formula & symmetry & case & method & remark & result \\
\hline
HfPd3 on CdTe(110) & - & - & ML-DFT-r2SCAN & - & interface energy 1.06 J/m² \\
Co40Fe40Nb13Y7 glass & - & - & ML-DFT-r2SCAN & a learned potential made the glass; the modulus is about 15% above a fully relaxed glass's & Young's modulus 128 GPa \\
Os on top of N-terminated diamond(001) & - & - & ML-r2SCAN with HSE06 band edges & this method failed a lab check & electron barrier 3.19 eV \\
monoclinic CH8N3O4PS & C2/c & - & ML-r2SCAN+rVV10 & - & mean electron mass 2.67 electron masses \\
Ca3Ga3N5 & Cmcm & - & ML-r2SCAN+rVV10 & - & shear modulus 61 GPa \\
(100) cubic RhSbS surface & P2_13 & from the bulk band edges & ML-DFT-r2SCAN & - & ionization potential 5.37 eV \\
hexagonal WNi5Sn & P6_3/mmc & one nickel and one tin atom with their lattice sites swapped, charge: 0 & ML-DFT-r2SCAN & - & energy to exchange two nearby atoms 1.48 eV \\
TiN(001)/BaWO4(001) interface & - & - & ML-r2SCAN+rVV10 with HSE06 band edges & - & electron barrier 1.02 eV \\
triclinic rhenium(VII) oxide (Re2O7) & P-1 & (10-2)-oriented surface, from the bulk band edges & ML-DFT-r2SCAN & - & ionization potential 8.99 eV \\
HfNi2Ga on top of GaAs(001) & - & - & ML-r2SCAN with HSE06 band edges & this method failed a lab check & electron barrier 0.52 eV \\
C9H6Br3N & P-6 & - & ML-DFT-r2SCAN & - & hole mass 5.8 m_e \\
74.2ZnO·20.1Ga2O3·5.7Nb2O5 glass & - & - & ML-DFT-r2SCAN & a learned potential made the glass & static dielectric constant 13.8 \\
HgAsSe & Immm & - & ML-r2SCAN+rVV10 & - & estimated band gap 0.00 eV \\
orthorhombic Li2BiSbS4 & Pmn2_1 & substitutional fluorine impurity at the sulfur site, defect formation energy minimized over growth conditions & ML-r2SCAN with HSE06 band edges & further charges may be stable & formation energy with Fermi level in mid gap 0.73 eV \\
monoclinic Tl2ZrTe3 & C2/m & substitutional nickel impurity at the zirconium site & ML-r2SCAN with HSE06 band edges & further charges may be stable & transition level above valence band (+1/0) 0.01 eV \\
triclinic Na2La2Sc2ZnNi2 & P1 & - & ML-DFT-r2SCAN & - & shear modulus 12.3 GPa \\
Si39Te55Se6 glass & - & - & ML-r2SCAN+rVV10 & a learned potential made the glass & formation energy 0.00 eV/atom \\
cubic SrUF6 & Fm-3m & - & ML-DFT-HSE06 & - & electronic permittivity 1.87 \\
CaCrF5 & C2/c & - & ML-r2SCAN+U & - & energy of formation -3.54 eV per atom \\
monoclinic CaBi2O4 & C2/m & substitutional nitrogen impurity at the oxygen site & ML-r2SCAN with HSE06 band edges & further charges may be stable & transition level above valence band (0/-1) 1.36 eV \\
Si5SeS9 & P-4 & neutral Si vacancy, Si-rich & ML-DFT-r2SCAN & - & defect formation energy 3.20 eV \\
cubic Ca2AuSb & Fm-3m & substitutional germanium impurity at the antimony site, defect formation energy minimized over growth conditions & ML-r2SCAN+rVV10 with HSE06 band edges & further charges may be stable & formation energy with Fermi level in mid gap 0.07 eV \\
orthorhombic PrScTe3 & Pnma & - & ML-DFT-r2SCAN & - & bulk modulus 51.4 GPa \\
Fd-3m LuRh2(100) on Fd-3m CoAl2O4(100) & - & - & ML-r2SCAN+rVV10 with HSE06 band edges & this method failed a lab check & electron barrier 2.67 eV \\
Y10N90 glass (at.%, 2.639 g/cc) & - & - & ML-r2SCAN+rVV10 & a learned potential made the glass & Young's modulus 186 GPa \\
Ag6AuSb & Pmm2 & (100) surface & an ML model of the study of adsorption in HSE06 (starting from r2SCAN+rVV10's structures) & - & adsorption energy of H by HSE06 0.11 eV \\
Tb2Y2Fe53Sb2As & I4/mmm & - & ML-r2SCAN+rVV10 & - & bulk modulus 130 GPa \\
tetragonal Hf4TiIr3 & P4/mmm & - & ML-DFT-r2SCAN & - & shear modulus 63 GPa \\
(0001) rhombohedral Cu6Cr7 surface & R-3m & - & ML-RPBE & - & adsorption energy of C by RPBE 2.23 eV \\
Hf5Ge3 on top of InP(001) & - & - & ML-r2SCAN with HSE06 band edges & this method failed a lab check & electron barrier 0.40 eV \\
hexagonal Cu3Sc2GaO6 & P6_3/mcm & - & ML-DFT-r2SCAN & - & energy of formation -2.23 eV per atom \\
Cs2Zn3Te2S2 & Ima2 & Br on S's site & an ML model of the study of a defect (r2SCAN, against HSE06's band edges) & further charges may be stable & defect's formation energy in mid-gap, under the growth that favours it 0.77 eV \\